# Approximate values from a learned model

| formula | space group | theory | sunlight absorbed by an opaque piece [%] |
|---|---|---|---|
| TiNbSe₄ | P-6m2, #187 | ML-r2SCAN+rVV10 | 64.4 |
| TeCuSi | I4/mmm, #139 | ML-DFT-r2SCAN | 53.5 |
| LiLa8Be7Rh16 | P4/mmm | ML-DFT-r2SCAN | 43.9 |
| Zr₃CoMg₂ | Cmmm, #65 | ML-DFT-r2SCAN | 42.6 |